Task: estimate the ML-r2SCAN meta-GGA result for the TaPd3/H-terminated diamond (110) contact.
Answer: interface energy 0.77 J/m²

Q: What does ML-r2SCAN with hybrid band edges give for amorphous Si0.9Mg0.1O1.16N0.5 on GaAs (remark: a learned potential made the glass; this method failed a lab check)?
A: The electron barrier is 3.16 eV.